Output of a DFT surrogate for real and hypothetical materials (not simulated directly):

At the ML-HSE06 hybrid DFT level, rhombohedral Cd$_{6}$PtO$_{12}$ (No. 148) shows a predicted E$_{g}$ of 0.19 eV.

According to ML-r2SCAN with HSE06 band edges, Mg on Sc's site in Sc2S3 (P-1) (remark: further charges may be stable) has an E(0/-1) - E$_{VBM}$ of 0.08 eV.

At the ML-r2SCAN meta-GGA level, Fe$_{55}$Mo$_{22}$B$_{14}$P$_{9}$ amorphous alloy (remark: a learned potential made the glass) shows an E$_{form}$ of 0.01 eV per atom.

At the ML-r2SCAN+rVV10 level, a neutral $\mathrm{Va_{S}}$ center in trigonal Hg$_{5}$SeS$_{4}$ (No. 156) (S-rich) shows an E$_{form}$ of 1.09 eV.

According to ML-r2SCAN+rVV10 with HSE06 band edges, a film of 3C-Ag(111) on monoclinic In$_{2}$Ge$_{2}$O$_{7}$(010) (remark: this method failed a lab check) has an electron injection barrier of 0.82 eV.

At the ML-r2SCAN meta-GGA level, the (001) face of triclinic Rb$_{2}$Cr$_{2}$UO$_{10}$ (No. 2) shows an IP of 6.92 eV.

At the ML-r2SCAN+rVV10 with HSE06 band edges level, the monoclinic Lu$_{2}$SiO$_{5}$(20$\bar{1}$)/rhombohedral Al$_{2}$O$_{3}$(01$\bar{1}$2) heterojunction, lattice match 2 shows a valence band discontinuity ΔE$_{v}$ (positive if higher in the film) of 0.18 eV.

At the ML-r2SCAN meta-GGA level, the a-SiO$_{2}$/a-HfO$_{2}$ interface with Na–Gd oxide interlayer (cation ratio 75:25) (remark: a learned potential made the glass; this method failed a lab check; the HfO2 is largely crystalline) shows a threshold voltage shift of -1.347 V.

At the ML-r2SCAN meta-GGA level, orthorhombic BaCaZnF$_{6}$ (No. 74) shows a bulk elastic modulus of 68 GPa.

According to ML-HSE06, on the structure from r2SCANh, Dy5Y6Re2Si3NO28 (P63/m) has an ion-clamped dielectric constant from the HSE06 hybrid functional of 3.92.

At the ML-r2SCAN+rVV10 with HSE06 band edges level, monolayer MoSe2 on Ti3C2Cl2 (remark: this method failed a lab check) shows an electron injection barrier of 0.82 eV.

According to ML-r2SCAN meta-GGA, a-(Y$_{2}$O$_{3}$)$_{0.835}$(HfO$_{2}$)$_{0.165}$ (remark: a learned potential made the glass) has a static relative permittivity ε$_{r}$ of 18.6.

According to ML-r2SCAN+rVV10 with HSE06 band edges, Fm-3m TaC(100) on P-1 HfZrO4(101) [baddeleyite (-101)], fit 3 (remark: this method failed a lab check) has an electron injection barrier of 1.31 eV.

According to ML-r2SCAN meta-GGA, the (001) face of monoclinic K$_{4}$Pd$_{2}$O$_{6}$Ag$_{2}$·3H$_{2}$O (No. 15) (from the bulk band edges) has an IP of 3.83 eV.

According to ML-RPBE, the (001) face of tetragonal CeRh$_{2}$GeZn (No. 107) has an adsorption energy of atomic nitrogen at the GGA-RPBE level of -0.88 eV.

At the ML-HSE06 hybrid DFT level, monoclinic Nd$_{3}$VO$_{7}$ (No. 12) (remark: 4f levels left out) shows a predicted E$_{g}$ of 3.90 eV.

According to ML-r2SCAN meta-GGA, the (11$\bar{2}$3) face of rhombohedral zinc metasilicate (ZnSiO$_{3}$) (No. 148) has a surface energy γ of 1.01 J/m².

At the ML-r2SCAN meta-GGA level, a-Nb$_{82}$P$_{4}$N$_{14}$ (remark: a learned potential made the glass) shows a dens. of 7.96 g cm⁻³.

According to ML-HSE06 hybrid DFT, the (102) face of tetragonal SrMgSi$_{4}$O$_{10}$ (No. 130) (from the bulk band edges) has an IP of 8.12 eV.

At the ML-r2SCAN meta-GGA level, the a-SiO$_{2}$/a-HfO$_{2}$ interface with Ac–Ti oxide interlayer (cation ratio 50:50) (remark: a learned potential made the glass; this method failed a lab check; the HfO2 is largely crystalline) shows a threshold voltage shift of -0.376 V.

At the ML-r2SCAN with HSE06 band edges level, a $\mathrm{N_{i}}$ center in cubic CdZn$_{3}$Se$_{4}$ (No. 215) (in the growth that favours it most) (remark: further charges may be stable) shows a defect formation energy with E$_{F}$ halfway between the VBM and CBM of 4.27 eV.

According to ML-r2SCAN+rVV10, the (110) surface of NaCs3Te4 (P4/mcc) has an IP of 3.16 eV.

At the ML-HSE06 hybrid DFT level, hexagonal HfI$_{2}$ (No. 186) shows a predicted E$_{g}$ of 0.79 eV.

According to an ML model of a learned potential, a-As$_{20}$Te$_{36}$S$_{44}$ has a dens. of 4.12 g cm⁻³.